Surrogate-model predictions

formula; functional; remark; result
P63/mmc Os(0001) on P6/mmm TaB2(0001); ML-estimated r2SCAN+rVV10; -; ideal work of separation (W_sep) 6.06 J m-2
LaOBr (001) [P4/nmm] with a B13C2 (0001) [R-3m] overlayer; ML-estimated r2SCAN+rVV10; this method failed a lab check: work of separation; ideal work of separation (W_sep) 0.37 J m-2
F-43m ScNiSb(100) on Fm-3m MgO(100); ML-estimated r2SCAN+rVV10; -; ideal work of separation (W_sep) 0.89 J m-2
P63/mmc Mo2GaC(0001) on P-3m1 CaCd2Sb2(0001); ML-estimated r2SCAN+rVV10; this method failed a lab check: work of separation; ideal work of separation (W_sep) 2.62 J m-2
WTe2 (001) [Pmn21] with a Pt2Si (101) [I4/mmm] overlayer; ML-estimated r2SCAN+rVV10; -; ideal work of separation (W_sep) 0.84 J m-2
BaI2 (001) [Pnma] with a Ga2O3 (10-11) [R-3c] overlayer; ML-estimated r2SCAN+rVV10; -; ideal work of separation (W_sep) 0.71 J m-2
Nb21S8 (110) [I4/m] with a NiS (11-20) [R3m] overlayer; ML-estimated r2SCAN+rVV10; -; ideal work of separation (W_sep) 3.79 J m-2
Immm K2PtS2(001) on I4mm Pb2ZrTiO6(110) [perovskite (100)]; ML-estimated r2SCAN+rVV10; -; ideal work of separation (W_sep) 0.49 J m-2
Pmmn RuB2(001) on P63/mmc Pm(0001); ML-estimated r2SCAN+rVV10; -; ideal work of separation (W_sep) 3.54 J m-2
Nd2O3 (01-11) [P-3m1] with a Rh (111) [Fm-3m] overlayer; ML-estimated r2SCAN+rVV10; this method failed a lab check: work of separation; ideal work of separation (W_sep) 1.68 J m-2
Pnnm Pd2B(110) on Fm-3m ThO2(110); ML-estimated r2SCAN+rVV10; this method failed a lab check: work of separation; ideal work of separation (W_sep) 1.1 J m-2
CuPd (110) on 4H-structured SiC (10−10); ML-estimated r2SCAN+rVV10; this method failed its lab check; separation work 3.14 J m-2
Ba3P2O8 (0001) [R-3m] with an AgAlS2 (103) [I-42d] overlayer; ML-estimated r2SCAN+rVV10; -; ideal work of separation (W_sep) 0.52 J m-2
SrV2O6 (100) [Pnma] with a MoTe2 (0001) [P63/mmc] overlayer; ML-estimated r2SCAN+rVV10; -; ideal work of separation (W_sep) 0.24 J m-2
Fe (110) [Im-3m] with a TaNi3 (100) [Pmmn] overlayer; ML-estimated r2SCAN+rVV10; -; ideal work of separation (W_sep) 5.09 J m-2
ZrSe2 (0001) [P-3m1] with a CaF2 (111) [Fm-3m] overlayer; ML-estimated r2SCAN+rVV10; -; ideal work of separation (W_sep) 0.28 J m-2